Surrogate-model predictions

formula & symmetry & case & functional & result \\
\hline
baddeleyite (zirconium oxide) & - & Mo on the Zr site adjacent to vanadium at an interstitial site & ML-predicted DFT-HSE06 & binding energy ((Mo_Zr-vanadium_i)′′′ from Mo_Zr′ + vanadium_i′′, positive = bound) 0.75 eV \\
monoclinic hafnium dioxide & P2_1/c & migration of the Re_Hf–V_Hf pair, charge state -3 & ML-predicted DFT-HSE06 & migration barrier 3.51 eV \\
hexagonal gallium mononitride & - & Mo on the Ga site adjacent to Si on the Ga site (MoGa–SiGa) & ML-estimated DFT-HSE06 & binding energy ((Mo_Ga-Si_Ga)^• from Mo_Ga^× + Si_Ga^•, positive = bound) 0.13 eV \\
alpha-quartz silicon(IV) oxide & - & B on the Si site adjacent to a Si monovacancy (BSi–VSi) & ML-DFT-HSE06 & binding energy ((B_Si-V_Si)′′′ from B_Si′ + V_Si′′, positive = bound) -0.6 eV \\